compound & symmetry & case & functional & valence band maximum below the vacuum level [eV] \\
\hline
Ba$_{4}$Ra$_{2}$Ta$_{6}$O$_{21}$ & P4/nnc & (100) slab & ML-r²SCAN & 5.10 \\
PTe & F-43m & (001) slab & ML-r²SCAN+rVV10 & 4.91 \\